# Values estimated by a neural network (not simulated directly)

According to ML-DFT (r2SCAN), LaNiIO6 (Pna21) has an effective mass of electrons of 0.78 mₑ. According to ML-r2SCAN+rVV10, CaCl2·H2O (Pnma) has an effective mass of electrons of 0.58 mₑ. At the ML-DFT (r2SCAN) level, Ag2SnCl8 (P-1) shows an effective mass of electrons of 6.1 mₑ. According to ML-r2SCAN, without spin-orbit coupling, over all directions, Mg3Hf3Si2O13 (P-62m) has an effective mass of electrons of 0.72 mₑ.